Provenance: each value below was estimated by a machine-learned model emulating the named method, and none was calculated or measured. Some random noise has been added.

In the case of a complex of a single Mo atom replacing Si and the Sb_Si substitutional defect at nearest-neighbour separation in silicon (remark: all defects neutral), the pair binding energy from estimated HSE06 is 1.4 eV.
According to estimated r2SCAN, the dopant segregation energy for one Si atom in place of a host Ge atom at the Ge(111) face beneath a layer of Os (remark: an idealized interface) equals -0.3 eV.
Estimated HSE06 puts the neutral complex binding energy for a vacancy left by a missing Ga atom and the Al interstitial in adjacent positions in the In0.5Ga0.5As, with In and Ga in alternate (001) planes (the real alloy is mostly random) lattice at about 4.41 eV.
The value we adopt for the estimated HSE06 trapping energy (energy released when the neutral cluster binds one more neutral interstitial) of an extra Cl atom between lattice sites added to a dopant-vacancy complex of composition In4V in Ge (Fd-3m) is about 3.57 eV.
Estimated r2SCAN predicts the energy of segregation (dopant at the optimal interface site minus dopant in the semiconductor) for NbPt2 on Si(111) with S at a site normally held by Si at the interface (remark: an idealized interface) to be -1.7 eV.
The estimated r2SCAN dopant segregation energy (best interface site relative to the semiconductor interior, negative if the interface is preferred) for the Al_i defect at the buried interface of V3Ge-covered Si(001) (remark: an idealized interface) is about -1.3 eV.
For Rh(111) in contact with δ-MoN-type MoN(10-11) across an interface containing 6.2 C atoms per square nanometre (remark: not checked against measurements), the estimated r2SCAN impurity-modified work of separation is 2.7 J/m2.
For the Cd/SiGe(110) heterointerface hosting the C_Si substitutional defect (remark: an idealized interface), we find the estimated r2SCAN interface segregation energy (lowest-energy interface site minus semiconductor bulk site) to be -0.6 eV.
Using estimated r2SCAN, we find that the interface segregation energy (referenced to the dopant inside the semiconductor, negative if the best interface site attracts it) for an interface between LaSi2 (ThSi2 type) and SiGe(001) containing the Mn interstitial (remark: an idealized interface) is -1.74 eV.
For a single Co interstitial immediately neighbouring the Au-on-Al substitution in AlAs, the pair stabilization energy (energy saved by combining two neutral defects into a neutral complex) expected from estimated HSE06 is 1.9 eV.
We consider interstitial Ag attached to the vacancy-centred SeV cluster in Si (remark: all defects neutral), for which the estimated HSE06 interstitial trapping energy is about 4.2 eV.
Method: estimated r2SCAN; property: dopant segregation energy (positive if the dopant prefers the semiconductor interior to every interface site); structure: substitutional In at an interface site in the ZrC (rock salt)/Si(110) stack (remark: an idealized interface); value: -1.21 eV.
The estimated HSE06 number for the pair binding energy of the nearest-neighbour pair of B on a host lattice site and one Zr atom in an interstitial position in silicon (remark: all defects neutral) is about 1.7 eV.
For the dopant segregation energy for ErAs on Si(001) with W at an interstitial site at the interface (remark: an idealized interface), the estimated r2SCAN value is -2.5 eV.
According to estimated HSE06, the defect-pair binding energy (all species neutral, positive for attraction) for a complex of substitutional Sc on the Ge site and the Ca-on-Ge substitution at nearest-neighbour separation in GeO2 (P42/mnm) equals -1.1 eV.
